Estimates for ideal, clean interfaces

Pnma SrGd2O4(001) on P-3m1 SrZn2P2(0001) | ML-estimated r²SCAN+rVV10 | work of separation: 0.82 J/m²
cubic BaNbO₃(110) on top of cubic YSb(100) | ML-estimated r²SCAN+rVV10 | work of separation: 0.9 J/m²
Fm-3m Cs2PbCl6(100) on Fd-3m La2Sn2O7(100) | ML-estimated r²SCAN+rVV10 | work of separation: 0.61 J/m²
hexagonal Re(101̄0) on top of fluorite-type NiSi₂(110) | ML-estimated r²SCAN+rVV10 | work of separation: 4.32 J/m²
P6/mmm ThIr5(0001) on P-3m1 CaCd2Sb2(10-11) | ML-estimated r²SCAN+rVV10 (remark: this method failed a lab check: work of separation) | work of separation: 2.7 J/m²
tetragonal ZrSiS(001) on top of orthorhombic Co₂Si(101) | ML-estimated r²SCAN+rVV10 | work of separation: 1.98 J/m²
orthorhombic Cr₃C₂(001) on top of rhombohedral Ba₃As₂O₈(011̄2) | ML-estimated r²SCAN+rVV10 (remark: this method failed a lab check: work of separation) | work of separation: 0.96 J/m²
monoclinic TiO(001) on top of bcc Cr(100) | ML-estimated r²SCAN+rVV10 | work of separation: 2.19 J/m²
hexagonal K₃Sb(101̄0) on top of zircon-type CaCrO₄(110) | ML-estimated r²SCAN+rVV10 | work of separation: 0.57 J/m²
AuCu3-type TmIn₃(111) on top of tetragonal Ni₂B(101) | ML-estimated r²SCAN+rVV10 | work of separation: 3.06 J/m²
orthorhombic LaGaO₃(001) on top of rhombohedral BaTiO₃(112̄0) | ML-estimated r²SCAN+rVV10 | work of separation: 2.83 J/m²
I4/mmm In(110) on I-42d MgGeAs2(110) | ML-estimated r²SCAN+rVV10 (remark: this method failed a lab check: work of separation) | work of separation: 0.99 J/m²
bcc Mo(110) on top of C15 LuIr₂(100) | ML-estimated r²SCAN+rVV10 | work of separation: 4.72 J/m²
rock-salt InTe(100) on top of cubic LaMg₂(100) | ML-estimated r²SCAN+rVV10 | work of separation: 2.12 J/m²
Al(111)/Ga₂O₃(100) (β-gallia structure) interface | ML-estimated r²SCAN+rVV10 (remark: this method failed a lab check: a work of adhesion's change between two substrates) | work of separation: 0.81 J/m²
hexagonal NbB₂(101̄1) on top of tetragonal PbTiO₃(100) | ML-estimated r²SCAN+rVV10 (remark: this method failed a lab check: work of separation) | work of separation: 1.59 J/m²
rhombohedral KLaS₂(101̄4) on top of tetragonal MgF₂(100) | ML-estimated r²SCAN+rVV10 | work of separation: 0.38 J/m²
P4/mmm TiAlN2(001) [rock salt (100)] on P6/mmm CoSn(10-10) | ML-estimated r²SCAN+rVV10 | work of separation: 2.38 J/m²
Pm-3m LaZn(110) on Fm-3m HoS(100) | ML-estimated r²SCAN+rVV10 | work of separation: 1.36 J/m²
I4/mcm Ta2Ni(110) on P63/mmc Li3P(0001) | ML-estimated r²SCAN+rVV10 (remark: this method failed a lab check: work of separation) | work of separation: 2.11 J/m²
rhombohedral Sb(0001) on top of L12 Ni₃Si(111) | ML-estimated r²SCAN+rVV10 | work of separation: 1.58 J/m²
hexagonal MoSe₂(0001) on top of cubic GeTe(100) | ML-estimated r²SCAN+rVV10 | work of separation: 0.34 J/m²
hexagonal SrPd₅(101̄0) on top of tetragonal ZnGa₂Se₄(100) | ML-estimated r²SCAN+rVV10 (remark: this method failed a lab check: work of separation) | work of separation: 1.18 J/m²
tetragonal Sn(100) on top of cubic ZrIr₃(100) | ML-estimated r²SCAN+rVV10 | work of separation: 3.92 J/m²